RbNa2As (Fm-3m) | ML-r2SCAN+rVV10 (remark: without LO-TO splitting) | highest zone-center phonon: 158 cm-1
Lu₂FeGa₈(112) (P4/mmm, No. 123) | ML-RPBE | adsorption energy of H by RPBE: -0.22 eV